Compound & Symmetry & Method & Result \\
\hline
Sb$_2$OF$_8$ & C2/c, monoclinic & ML-r2SCAN+rVV10 & hole effective mass m$_h$* 17.3 m_0 \\
Al2Cd3Cu6P2S12O8 & I41/a & ML-r2SCAN & hole effective mass m$_h$* 6.6 m_0 \\
Hg$_6$As$_4$Se$_3$S$_9$ & Cc, monoclinic & ML-r2SCAN+rVV10 & hole effective mass m$_h$* 1.63 m_0 \\
C$_{20}$H$_{17}$ClN$_2$O$_4$ & P1, triclinic & ML-r2SCAN+rVV10 & hole effective mass m$_h$* 11.1 m_0 \\
InWH$_2$Cl$_8$ & P-1, triclinic & ML-r2SCAN+U+rVV10 & hole effective mass m$_h$* 7.9 m_0 \\
Na$_2$Ge(OLi)$_6$ & R-3, rhombohedral & ML-r2SCAN+rVV10 & hole effective mass m$_h$* 4.1 m_0 \\
Ti$_3$Cr$_2$O$_8$ & C2, monoclinic & ML-r2SCAN+U & hole effective mass m$_h$* 7.0 m_0 \\
Rb$_2$CuHgCl$_6$ & I4/mmm, tetragonal & ML-r2SCAN+rVV10 & hole effective mass m$_h$* 1.17 m_0 \\
CrV$_5$F$_{24}$ & C2, monoclinic & ML-r2SCAN+rVV10 & hole effective mass m$_h$* 23.4 m_0 \\
C$_{14}$H$_{15}$BrO$_3$ & P2$_1$, monoclinic & ML-r2SCAN+rVV10 & hole effective mass m$_h$* 10.2 m_0 \\
SrCaF4 & I41/a & ML-r2SCAN & hole effective mass m$_h$* 9.1 m_0 \\
TlNiF6 & C2/m & ML-r2SCAN+U & hole effective mass m$_h$* 2.88 m_0 \\
SrCaCd$_2$Co$_4$F$_{16}$ & P1, triclinic & ML-r2SCAN+U & hole effective mass m$_h$* 34 m_0 \\
Sn2Ge2AsPO2 & C2 & ML-HSE06 with spin-orbit coupling where it matters, averaged at 300 K, over all directions & direction-averaged hole mass from HSE06 0.39 m_0 \\
K$_{15}$Ga$_3$Se$_2$Br$_6$O$_{12}$ & P2$_1$, monoclinic & ML-r2SCAN+rVV10 & hole effective mass m$_h$* 25.3 m_0 \\
Fr2KAlF6 & Fm-3m & ML-r2SCAN+U & hole effective mass m$_h$* 12.9 m_0 \\